Q: What does ML-r²SCAN give for paired Mn-on-Ir and Ir-on-Mn antisites in MnIr$_3$ (space group Pm$\bar{3}$m) (charge: 0)?
A: The site-exchange energy for two neighboring atoms is 0.64 eV.

Task: estimate the ML-r²SCAN result for paired Ca-on-W and W-on-Ca antisites in CaIr$_4$W$_6$ (space group I$\bar{4}$2m) (charge: 0).
Answer: site-exchange energy for two neighboring atoms 2.97 eV

Q: What does ML-r²SCAN give for paired Sn-on-Te and Te-on-Sn antisites in SnCTeO$_5$ (space group Pbca) (charge: 0)?
A: The site-exchange energy for two neighboring atoms is 1.50 eV.

Q: What does ML-r2SCAN+rVV10 give for paired Co-on-Rh and Rh-on-Co antisites in Th$_8$Co$_3$RhSe$_4$ (space group R$\bar{3}$m) (charge: 0)?
A: The site-exchange energy for two neighboring atoms is -0.12 eV.

Q: What does ML-r²SCAN give for paired S-on-Zn and Zn-on-S antisites in zinc sulfide (space group F$\bar{4}$3m) (charge: 0)?
A: The site-exchange energy for two neighboring atoms is 7.82 eV.

Q: What does ML-r²SCAN give for paired Ge-on-Ti and Ti-on-Ge antisites in Ti$_3$Ge (space group Pm$\bar{3}$n) (charge: 0)?
A: The site-exchange energy for two neighboring atoms is 1.48 eV.

Task: estimate the ML-r²SCAN result for paired Ru-on-P and P-on-Ru antisites in Ru$_3$P (space group I$\bar{4}$) (charge: 0).
Answer: site-exchange energy for two neighboring atoms 2.17 eV

Task: estimate the ML-r²SCAN result for paired Ac-on-Ta and Ta-on-Ac antisites in AcTaO$_4$ (space group P$\bar{3}$c1) (charge: 0).
Answer: site-exchange energy for two neighboring atoms 4.14 eV

Q: What does ML-r²SCAN give for paired La-on-Y and Y-on-La antisites in Y$_3$LaGa$_4$ (space group P4/mmm) (charge: 0)?
A: The site-exchange energy for two neighboring atoms is 0.06 eV.

Q: What does ML-r²SCAN give for paired Sn-on-Mn and Mn-on-Sn antisites in manganese metastannate (space group P4$_2$/mnm) (charge: 0)?
A: The site-exchange energy for two neighboring atoms is 0.87 eV.

Q: What does ML-r²SCAN give for paired Co-on-Si and Si-on-Co antisites in ZrCo$_2$Si$_2$ (space group I4/mmm) (charge: 0)?
A: The site-exchange energy for two neighboring atoms is 2.80 eV.

Task: estimate the ML-r²SCAN result for paired Rh-on-Ni and Ni-on-Rh antisites in Co$_2$Ni$_{13}$Ag$_{13}$Rh$_2$ (space group P$\bar{1}$) (charge: 0).
Answer: site-exchange energy for two neighboring atoms -0.26 eV

Task: estimate the ML-r²SCAN result for paired Rh-on-Si and Si-on-Rh antisites in CaRh$_2$Si$_2$ (space group P4/nmm) (charge: 0).
Answer: site-exchange energy for two neighboring atoms 1.82 eV

Q: What does ML-r²SCAN give for paired Sr-on-La and La-on-Sr antisites in SrLa$_2$O$_4$ (space group Pnma) (charge: 0)?
A: The site-exchange energy for two neighboring atoms is 0.66 eV.

Task: estimate the ML-r²SCAN result for Ba and Er on each other's sites in Ba3Er4O9 (space group R3) (charge: 0).
Answer: site-exchange energy for two neighboring atoms 1.90 eV

Task: estimate the ML-r²SCAN result for paired Mn-on-Zn and Zn-on-Mn antisites in BaMnZnGe$_2$ (space group P4/nmm) (charge: 0).
Answer: site-exchange energy for two neighboring atoms 0.26 eV